Approximate values: calculated results with some random noise added.

In approximate r²SCAN, the energy difference ΔE (As site in the bulk-like region of In₀.₅Al₀.₅As minus main interfacial site) associated with a substitutional S impurity (As or P site) at the In₀.₅Al₀.₅As/InP(001) interface (1.43×10¹⁴ atoms/cm²) is about 0.06 eV.
Turning to a MoTeS/WSe₂ heterobilayer, the approximate r²SCAN+rVV10 with HSE06 band edges band offset CBM(MoTeS) − CBM(WSe₂) amounts to -1.0 eV.
In approximate r²SCAN, the energy of vacancy formation associated with Ru migration by the vacancy mechanism in W (Im-3m, bcc, on W's site, paired with a vacancy of W) is 3.8 eV.
Going by approximate HSE06, the complex binding energy (energy released on pairing) for neutral defects for a defect pair of boron-site aluminum and boron-site beryllium in h-boron nitride should be 1.3 eV.
We report the approximate HSE06 3D migration barrier for Nᵢ migration in ZnS (zinc sulfide) (F4̄3m, #216, zinc-blende, q = +1, unpaired electrons: 2) (remark: If the spin changes on the way, to 0 unpaired electrons, the barrier in r2SCAN could be as low as 1.32 eV; If the spin changes on the way, to 0 unpaired electrons, the barrier in HSE06 could be as low as 1.35 eV; In r2SCAN, in the smaller cell, this record's own spin lies at only 1.59 eV at the highest saddle of the path with 0 unpaired electrons) as 2.2 eV.
